* Ga2S3 in P61, substitutional N on the S site, growth conditions most conducive to defect formation: ML-r2SCAN with HSE06 band edges (remark: further charges may be stable) formation energy with Fermi level in mid gap 1.38 eV
* PrLuTe3 in Cmcm: ML-r2SCAN and r2SCAN+rVV10 static dielectric constant 18.7
* ZnO-doped SiO2 glass (9 mol% ZnO): ML-r2SCAN with HSE06's shift (remark: a learned potential made the glass; this method failed a lab check) estimated Tauc gap 6.22 eV
* La2Ir in Fm-3m: ML-r2SCAN meta-GGA shear modulus 13.9 GPa